Au$_2$IrMn (#123); ML-r2SCAN; predicted band gap 0.00 eV